Compound  Space group  System  Theory  Remark  Result
MgF2(100) [P4_2/mnm]/BaWO4(101) [I4_1/a] interface  -  -  ML-r²SCAN+rVV10 with HSE06 band edges  -  valence band discontinuity ΔEv (positive if higher in MgF2) -3.19 eV
PbSb2 (103)  I4/mcm  -  ML-r²SCAN  -  E_vac − EF 4.15 eV
CoRh5V2  Pbam  -  ML-r²SCAN  -  estimated band gap Eg 0.00 eV
non-crystalline Si–Al–O–N (24.4 at.% Si, 14.3 at.% Al, 43.5 at.% O and 17.8 at.% N)  -  -  an ML model of a learned potential  -  dens. 2.69 g cm⁻³
AuFeGe  P6_3mc  -  ML-r²SCAN, quasi-harmonic to first order  -  mean linear thermal expansion coefficient at 300 K from r2SCAN 17.6 ppm/°C
Ca2Pt2Zn3Ga  Cm  -  ML-r²SCAN  -  bare plasma frequency ωpl 4.57 eV
LaBi5Ge  P4/nmm  -  ML-r²SCAN  -  estimated band gap Eg 0.00 eV
non-crystalline Al–Ge–Zr–O (16.6 at.% Al, 13.7 at.% Ge, 5.8 at.% Zr and 63.9 at.% O)  -  -  ML-r²SCAN+rVV10  a learned potential made the glass  formation energy E_f -2.67 eV/atom
non-crystalline InAsTe (atomic ratio In:As:Te = 46:23:31)  -  -  ML-r²SCAN with HSE06's shift  a learned potential made the glass; this method failed a lab check  estimated optical gap E_opt from Tauc extrapolation 0.43 eV
Fm-3m NdTe(100) on I41/a ZrGeO4(001)  -  -  ML-r²SCAN+rVV10 with HSE06 band edges  this method failed a lab check; 4f levels left out  electron injection barrier 0.77 eV
BaSnO3(100) [Pm-3m] covered by SnS2(0001) [P-3m1]  -  -  ML-r²SCAN+rVV10  this method failed a lab check  work of interfacial separation 0.43 J/m²
MoO3 (110)  Cmcm  from the bulk band edges  ML-r²SCAN  -  IP 7.91 eV
SSeSnSr (111)  Pmm2  from the bulk band edges  ML-HSE  -  IP 3.76 eV
CLa3Pb  Pm-3m  -  ML-r²SCAN, quasi-harmonic to first order  -  mean linear thermal expansion coefficient at 300 K from r2SCAN 8.6 ppm/°C
InS2  P-3m1  neutral S vacancy, S-rich  ML-HSE06+D3  -  formation energy 0.20 eV
non-crystalline Al–Si–O–N (42.2 at.% Al, 3.2 at.% Si, 24.6 at.% O and 30 at.% N)  -  -  ML-r²SCAN with HSE06's shift  a learned potential made the glass; this method failed a lab check  estimated optical gap E_opt from Tauc extrapolation 4.24 eV